# Values estimated by a neural network for real and hypothetical materials (not calculations)

With ML-DFT (r2SCAN), we obtain for monoclinic calcium bismuth oxide (Ca2Bi2O5) (P21/c) a bulk modulus of 58 GPa.
Calculations on tetragonal Ti5In4Ga intermetallic (P4/mmm) with ML-DFT (r2SCAN) yield a bulk modulus of 102 GPa.